Surrogate-model predictions

| crystal | method | remark | work of separation [J/m²] |
|---|---|---|---|
| film of tetragonal W2B (211) on orthorhombic YGe3 (001) | ML-predicted r2SCAN+rVV10 | - | 3.3 |
| Ti (0001)–YB6 (111) (calcium hexaboride type) interface | ML-predicted r2SCAN+rVV10 | this method has passed no lab check, and failed one on pairs that react | 3.9 |
| film of monoclinic Ni3Sn4 (20-1) on tetragonal YPO4 (100) | ML-predicted r2SCAN+rVV10 | this method failed a lab check: work of separation | 0.5 |
| film of scheelite-type CaWO4 (101) on monoclinic LaNbO4 (110) | ML-predicted r2SCAN+rVV10 | - | 2.1 |
| film of cubic NaCl (110) on cubic CoAl2O4 (100) | ML-predicted r2SCAN+rVV10 | - | 1 |
| film of body-centered cubic Li (110) on monoclinic Ba2ZnO3 (001) | ML-predicted r2SCAN+rVV10 | this method failed a lab check: work of separation | 1 |
| Ta (110)–C-terminated Ti3AlC (001) (antiperovskite type) interface | ML-predicted r2SCAN+rVV10 | this method has passed no lab check, and failed one on pairs that react | 4.2 |
| film of hexagonal Zr5Al3C (10-10) on α-Li2O (111) | ML-predicted r2SCAN+rVV10 | this method failed a lab check: work of separation | 0.7 |
| P63/mmc Zn(0001) on Pm-3m HoRh(111) | ML-predicted r2SCAN+rVV10 | - | 2.8 |
| Pm-3n Cr3Si(100) on Pm-3m NdHg(111) | ML-predicted r2SCAN+rVV10 | - | 2.9 |
| film of tetragonal Ni3P (110) on γ-Ni (110) | ML-predicted r2SCAN+rVV10 | - | 3.5 |
| Y (0001)–ZrSi2 (001) (C49 type) interface | ML-predicted r2SCAN+rVV10 | this method has passed no lab check, and failed one on pairs that react | 2.8 |
| Fm-3m Au(111) on Pnma GdAlO3(100) | ML-predicted r2SCAN+rVV10 | this method failed a lab check: work of separation | 1 |
| I4/mmm NbGa3(101) on Pm-3m PrCd(111) | ML-predicted r2SCAN+rVV10 | - | 2.7 |
| film of rhombohedral Ga3PO7 (11-20) on cubic PbTe (100) | ML-predicted r2SCAN+rVV10 | - | 1.5 |
| film of hexagonal NdGa2 (0001) on hexagonal NbSi2 (0001) | ML-predicted r2SCAN+rVV10 | - | 3 |
| film of tetragonal VNi3 (101) on cubic Co2MnSi (110) | ML-predicted r2SCAN+rVV10 | - | 4.7 |
| Fm-3m Ba2MgWO6(100) on Pnma SrSnO3(010) | ML-predicted r2SCAN+rVV10 | - | 2.8 |
| Pb (001)–B-terminated ZrB2 (0001) (aluminium diboride type) interface | ML-predicted r2SCAN+rVV10 | this method has passed no lab check, and failed one on pairs that react | 2.1 |
| film of GdFeO3-type SrRuO3 (100) on mullite-type Bi2Al4O9 (100) | ML-predicted r2SCAN+rVV10 | this method failed a lab check: work of separation | 2 |
| I4/mcm Hf2Ge(101) on R-3m Bi(01-15) | ML-predicted r2SCAN+rVV10 | - | 1.7 |
| film of tetragonal ZrH2 (101) on hexagonal YSi2 (10-11) | ML-predicted r2SCAN+rVV10 | - | 1.7 |
| film of tetragonal Ni2B (110) on bcc Cr (111) | ML-predicted r2SCAN+rVV10 | - | 5.6 |
| Fd-3m HfMo2(111) on Pm-3m YAg(111) | ML-predicted r2SCAN+rVV10 | - | 4 |